Estimates for ideal, clean interfaces

Rb2PtCl6(111) grown on Sr2NI(0001) by estimated r²SCAN+rVV10 -> interfacial work of separation 0.1 J/m^2
Ta2N(0001) grown on In4Te3(010) by estimated r²SCAN+rVV10 (remark: this method failed a lab check: work of separation) -> interfacial work of separation 2.2 J/m^2
Fe(111) grown on RbHoO2(0001) by estimated r²SCAN+rVV10 (remark: this method failed a lab check: work of separation) -> interfacial work of separation 0.3 J/m^2
Bi(0001)/TiAl-terminated Ti3AlC(001) stack by estimated r²SCAN+rVV10 (remark: this method has passed no lab check, and failed one on pairs that react) -> interfacial work of separation 1.2 J/m^2
ZrS2(0001) grown on Cs2PtCl6(111) by estimated r²SCAN+rVV10 -> interfacial work of separation 0.2 J/m^2
Li(110)/SnO(001) stack by estimated r²SCAN+rVV10 (remark: this method failed a lab check: a work of adhesion's change between two substrates) -> interfacial work of separation 0.7 J/m^2
MgCu2(111) grown on Ni(100) by estimated r²SCAN+rVV10 -> interfacial work of separation 3.7 J/m^2
TiC(100) grown on β-W(100) by estimated r²SCAN+rVV10 -> interfacial work of separation 4.5 J/m^2
KMgH3(100) grown on Bi2Al4O9(001) by estimated r²SCAN+rVV10 -> interfacial work of separation 0.5 J/m^2
MgCN2(01-12) grown on Ba2ZnAs2(110) by estimated r²SCAN+rVV10 -> interfacial work of separation 0.4 J/m^2
Bi(0001)/rutile-type SiO2(100) stack by estimated r²SCAN+rVV10 (remark: this method failed a lab check: a work of adhesion's change between two substrates) -> interfacial work of separation 0.3 J/m^2
P63/mmc CuS(0001) on I4/mcm Mo5Si3(110) by estimated r²SCAN+rVV10 -> interfacial work of separation 3 J/m^2
PtCoO2(0001) grown on Nb(110) by estimated r²SCAN+rVV10 -> interfacial work of separation 6.8 J/m^2
Au(111) grown on Ta5Si3(110) by estimated r²SCAN+rVV10 -> interfacial work of separation 3.5 J/m^2
Bi(0001) grown on CoSn(0001) by estimated r²SCAN+rVV10 -> interfacial work of separation 1.4 J/m^2
V6Si5(110) grown on CaTiO3(001) by estimated r²SCAN+rVV10 (remark: this method failed a lab check: work of separation) -> interfacial work of separation 1.5 J/m^2